# Approximate values from a learned model for possibly hypothetical materials (not first-principles results)

Na₂AgCeCl₆ [Fm3̄m] was studied in ML-r²SCAN+U, where its estimated electronic band gap equals 2.0 eV.
Within ML-r2SCAN, CaPd2RuGa4 [R-3m] is found to have a plasma frequency ωp of 4.2 eV.
Within ML-r²SCAN with HSE06 band edges, Cr on 6H-SiC(0001) (remark: this method failed a lab check) is found to have a Schottky barrier to the conduction band of 1.1 eV.
Zn5Au3 [Cmmm] was studied in ML-r2SCAN, where its ΔEf equals -0.2 eV per atom.
Within ML-r²SCAN+rVV10, a-S₈₈As₁₂ (remark: a learned potential made the glass) is found to have a formation energy per atom of 0.0 eV per atom.
Within ML-HSE06, K₂SiP₂ [Ibam] is found to have an estimated electronic band gap of 2.1 eV.
Na₃Sr₅ErO₈ [P1] was studied in ML-r²SCAN+rVV10, where its effective hole mass equals 3.2 m₀.
Within an ML model of a dielectric-dependent hybrid+SOC, β-Al0.25In0.25Ga1.5O3/β-In0.5Ga1.5O3 on β-Ga2O3(001) (remark: this method failed a lab check) is found to have a valence band offset of β-Al₀.₂₅In₀.₂₅Ga₁.₅O₃ with respect to β-In₀.₅Ga₁.₅O₃ of -0.1 eV.
Within ML-r2SCAN, AlNbCo2Si4 [P3m1] is found to have a bulk modulus B0 of 178 GPa.
ordered Al₀.₇₅In₀.₂₅V₃Cr₂O₁₂ [P1̄] was studied in ML-r²SCAN+U, where its conduction-band effective mass equals 12 m₀.
scandium oxysulphide (Sc₂O₂S) [P6₃/mmc] was studied in ML-r2SCAN, where its average LTC at 300 K excluding isotope scattering, from r2SCAN Boltzmann transport calculations equals 16 W/m-K.
Li_Mg in MgSn₂O₃ [Pnma] was studied in ML-HSE06 (remark: further charges may be stable), where its acceptor ionization energy (-/0) equals 0.0 eV.
amorphous Hf63Lu17Ta12La8 oxide was studied in ML-r²SCAN+rVV10 (remark: a learned potential made the glass), where its mass per unit volume equals 9.0 g/cm³.
TaCrMo [I4mm] was studied in ML-r2SCAN, where its modulus of rigidity (G) equals 103 GPa.
Ba₂HgWO₆ [I4/m] was studied in ML-r²SCANh (remark: without LO-TO splitting), where its maximum zone-center phonon frequency (no LO-TO splitting) equals 814 cm⁻¹.
Rh₃Pt₃Ge₂ [Pmmm] was studied in ML-r2SCAN, where its ΔEf equals -0.3 eV per atom.